Estimates, from a fitted model

For each compound: ML-estimated band gap [electronvolts]; ML-estimated thermal conductivity [W/(cm K)]
SbMgVO5 is 2.23 0.0317
K2Sn2Hg3O8 is 2.70 0.0165
TlAgSe0.04S1.96 is 1.33 0.0070
indium niobium oxide (InNb4O8) is 0.39 0.0238
CaYTe3Ag is 1.46 0.0092
Cs3La2Br9 is 5.41 0.0050
ZnB2S4 is 3.56 0.073
Bi3IO4 is 2.30 0.0116
HoZn3B3Se9 is 2.42 0.0145
orthorhombic FeGa3GeSbO9 [Pnma, orthorhombic] is 2.69 0.0251
HoSbPdS4O15 is 2.36 0.0239
PrSbSe3O9 is 4.14 0.0142
CuMgSO is 1.45 0.0490
Na10RbNF14 is 5.13 0.0181
ScAg(AsS3)2 is 1.72 0.0096
V0.034Al0.306Ga1.52In0.14O3 is 4.56 0.057